crystal & space group & theory & remark & top zone-centre optical mode [cm⁻¹] \\
\hline
Ba$_{2}$Sr$_{3}$Mn$_{7}$Ge$_{3}$O$_{23}$ & Pnnm & ML-PBEsol+U & without LO-TO splitting & 799 \\
Rb$_{2}$ScSi$_{4}$O$_{10}$F & I4/m & ML-DFT (r2SCAN) & without LO-TO splitting & 1153 \\